Q: What does ML-r²SCAN give for Y2CuIr3Si4 [P-4m2]?
A: The reflectance (450 nm) is 39.5 %.

Task: estimate the ML-r2SCAN+U result for Sr3FeNbO7 [I4mm].
Answer: log moment slope with log volume 0.11

Task: estimate the ML-r²SCAN result for La2Mg7Al4Zn [P1].
Answer: interband ε2 (1.25 eV) 44.4

Q: What does ML-r²SCAN give for HfIrRuAl [F-43m]?
A: The minimum lattice thermal conductivity is 1.06 W/(m K).